Compound & Method & Remark & Work of separation W_sep [J m-2] \\
\hline
Mg₂Tl₂S₅ in bilayer form & ML-r2SCAN+rVV10 & this method failed a lab check & 0.32 \\
bilayer Cu2Br(OH)3 & ML-r2SCAN+rVV10 & this method failed a lab check & 0.67 \\
Li₂TeO₃ in bilayer form & ML-r2SCAN+rVV10 & this method failed a lab check & 0.27 \\
bilayer Nb3SBi7 & ML-r2SCAN+rVV10 & this method failed a lab check & 0.40 \\
Zr₂SiSe₂ in bilayer form & ML-r2SCAN+rVV10 & this method failed a lab check & 0.36 \\
SbAsO₄ in bilayer form & ML-r2SCAN+rVV10 & this method failed a lab check & 0.44 \\
SH in bilayer form & ML-r2SCAN+rVV10 & this method failed a lab check & 0.28 \\
bilayer Ti2PSe2 & ML-r2SCAN+rVV10 & this method failed a lab check & 0.37 \\
NbTe₂Br₂ in bilayer form & ML-r2SCAN+rVV10 & this method failed a lab check & 0.24 \\
ScBrCl in bilayer form & ML-r2SCAN+rVV10 & this method failed a lab check & 0.19 \\
bilayer VPd2Te3 & ML-r2SCAN+rVV10 & this method failed a lab check & 0.43 \\
CrFeCl₅ in bilayer form & ML-r2SCAN+rVV10 & this method failed a lab check & 0.20 \\